monoclinic Zn2SnSiP4 (P21), V(P) defect by ML-HSE06 (remark: further charges may be stable) → (0/−1) thermodynamic transition level above the valence band edge 1.2 eV
Ag2MgGeSe3S (Imm2), S vacancy by ML-HSE06 (remark: further charges may be stable) → (0/−1) thermodynamic transition level above the valence band edge 1.1 eV
orthorhombic GaVSe3 (Pnma), Se(Ga) defect by ML-HSE06 (remark: further charges may be stable) → (0/−1) thermodynamic transition level above the valence band edge 0.9 eV
orthorhombic SiSeS (Cmmm), N(S) defect by ML-HSE06 (remark: further charges may be stable) → (0/−1) thermodynamic transition level above the valence band edge 1.0 eV
monoclinic copper germanium sulfide (Cc), C(S) defect by ML-r2SCAN with HSE06 band edges (remark: further charges may be stable) → (0/−1) thermodynamic transition level above the valence band edge 0.1 eV
monoclinic Au2(S2O5)(SO3)2 (C2/c), Cu(i) defect by ML-HSE06 (remark: further charges may be stable) → (0/−1) thermodynamic transition level above the valence band edge 2.6 eV
monoclinic Zr3Ti3N8 (Pm), Ce(Ti) defect by ML-HSE06 (remark: further charges may be stable) → (0/−1) thermodynamic transition level above the valence band edge 1.3 eV
rhombohedral Sr3Sc4O9 (R-3m), Sr(Sc) defect by ML-HSE06 (remark: further charges may be stable) → (0/−1) thermodynamic transition level above the valence band edge 0.7 eV
Cu2InAlTe4 (I-4), Mg on In's site by ML-r2SCAN+rVV10 with HSE06 band edges (remark: further charges may be stable) → (0/−1) thermodynamic transition level above the valence band edge 0.0 eV
monoclinic InGa2Sb3 (Cc), Sn(Ga) defect by ML-HSE06 (remark: further charges may be stable) → (0/−1) thermodynamic transition level above the valence band edge 0.9 eV
rhombohedral SrLaAsSe (R3m), Mg(La) defect by ML-HSE06 (remark: further charges may be stable) → (0/−1) thermodynamic transition level above the valence band edge 0.1 eV
orthorhombic YBO2Se (Cmc21), Zr(Y) defect by ML-HSE06 (remark: further charges may be stable) → (0/−1) thermodynamic transition level above the valence band edge 3.0 eV
tetragonal BaZnAsF (P4/nmm), Cu(Zn) defect by ML-r2SCAN with HSE06 band edges (remark: further charges may be stable) → (0/−1) thermodynamic transition level above the valence band edge 0.2 eV
Ca2Nb2O7 (C2/m), O vacancy by ML-r2SCAN with HSE06 band edges (remark: further charges may be stable) → (0/−1) thermodynamic transition level above the valence band edge 5.0 eV
orthorhombic Mg3WN4 (Pmn21), V(N) defect by ML-HSE06 (remark: further charges may be stable) → (0/−1) thermodynamic transition level above the valence band edge 3.9 eV
Tb₃CuSnSe₇ (No. 173), Cu on the Tb site by ML-HSE06 (remark: further charges may be stable; 4f levels left out) → (0/−1) thermodynamic transition level above the valence band edge 0.2 eV